Surrogate-model predictions

film of Zr2Se(010) on YVO4(100) / estimated r²SCAN+rVV10 (remark: this method failed a lab check: work of separation) / work of separation 2 J/m²
film of Ta2B(211) on V2AlC(10-10) / estimated r²SCAN+rVV10 / work of separation 3.1 J/m²
Cmcm CaAg(010) on I4/mcm CuAl2(101) / estimated r²SCAN+rVV10 / work of separation 1.8 J/m²
film of Na(111) on CuAl(001) / estimated r²SCAN+rVV10 / work of separation 1.5 J/m²
film of TaB2(10-11) on MgBe2N2(0001) / estimated r²SCAN+rVV10 (remark: this method failed a lab check: work of separation) / work of separation 0.7 J/m²
P63/mmc Hf(0001) on R-3c Ni3C(10-14) / estimated r²SCAN+rVV10 / work of separation 4.8 J/m²
film of Mo2B(001) on AuSn(10-10) / estimated r²SCAN+rVV10 / work of separation 2.9 J/m²
film of Y2C(0001) on GeSb2Te4(0001) / estimated r²SCAN+rVV10 (remark: this method failed a lab check: work of separation) / work of separation 2 J/m²